None of the values below was calculated or measured; each is a machine-learned estimate of what the named method would yield. Some random noise has been added.

When Ir (fcc) on Si(001) with a single sodium interstitial at the interface (remark: an idealized interface) is treated with ML-estimated r²SCAN, the interfacial segregation energy is -2.1 eV.
Q: What is the ML-estimated HSE binding energy of the added interstitial for an extra niobium atom between lattice sites bound to a vacancy whose nearest neighbours include three Bi in diamond cubic Si (Fd-3m) (remark: all defects neutral)? A: 1.0 eV.
ML-estimated r2SCAN+rVV10 | MoSi-terminated Mo3Si(001) covered first with carbon at 5.3 atoms per nm² and then with Ta(110) (remark: this method has passed no lab check, and failed one on pairs that react) | interfacial work of separation (both surfaces relaxed, impurity retained by the one that binds it more strongly) | about 3.9 J m-2
Modelling a dopant-vacancy complex of composition C2P2V in Ge with ML-estimated HSE, one finds that the total complex binding energy (summed formation energies of the neutral constituents minus that of the neutral cluster) is 3.5 eV.
The entry for the V_{Ga}–La_{In} complex in CuAu-I ordered GaInAs2 (P-4m2, #115, ordered alloy phase) records the ML-estimated HSE pairing energy (energy cost of separating the pair) for neutral pair from neutral constituents as 1.1 eV.
If ML-estimated HSE is used for Cu on Ge's site next to interstitial Cu in diamond-cubic Ge (Fd-3m), the resulting binding energy (positive if they attract) (between neutral defects) is 1.2 eV.
